Machine-learning estimates for possibly hypothetical materials (not calculations)

ML-r²SCAN+rVV10 predicts that amorphous Hf80Co20 oxynitride with 34% N (remark: a learned potential made the glass) has a formation energy per atom of -2.7 eV per atom.
ML-r²SCAN+rVV10 predicts that amorphous Hf33Te45S22 (remark: a learned potential made the glass) has a formation energy per atom of -0.9 eV per atom.
ML-r²SCAN+rVV10 predicts that glassy Ca42Co34N13H11 (at.%, 2.310 g/cc) (remark: a learned potential made the glass) has a formation energy per atom of -0.2 eV per atom.
ML-r²SCAN+rVV10 gives glassy (In2O3)0.314(GeO2)0.486(Bi2O3)0.114(SnO2)0.086 (remark: a learned potential made the glass) a formation energy per atom of -1.7 eV per atom.
ML-r²SCAN+rVV10 gives glassy Co39H61 (at.%, 1.707 g/cc) (remark: a learned potential made the glass) a formation energy per atom of 0.1 eV per atom.
ML-r²SCAN+rVV10 gives glassy (Al2O3)0.418(HfO2)0.369(SiO2)0.213 (remark: a learned potential made the glass) a formation energy per atom of -3.3 eV per atom.
ML-r²SCAN+rVV10 gives amorphous Ta58Si36Hf6 oxide (remark: a learned potential made the glass) a formation energy per atom of -3.0 eV per atom.
ML-r²SCAN+rVV10 gives amorphous Mo53Au28La19 oxide (remark: a learned potential made the glass) a formation energy per atom of -2.3 eV per atom.
ML-r²SCAN+rVV10 predicts that glassy (In2O3)0.439(GeO2)0.446(ZrO2)0.115 (remark: a learned potential made the glass) has a formation energy per atom of -1.9 eV per atom.
ML-r²SCAN+rVV10 predicts that glassy Ta2O5–Al2O3 (91 mol% Ta2O5, 9 mol% Al2O3) (remark: a learned potential made the glass) has a formation energy per atom of -3.0 eV per atom.
ML-r²SCAN+rVV10 predicts that glassy HfO2–SiO2 (86 mol% HfO2, 14 mol% SiO2) (remark: a learned potential made the glass) has a formation energy per atom of -3.6 eV per atom.
ML-DFT-r2SCAN predicts that amorphous Ni74Hf16Zr10 (remark: a learned potential made the glass) has a formation energy per atom of -0.3 eV per atom.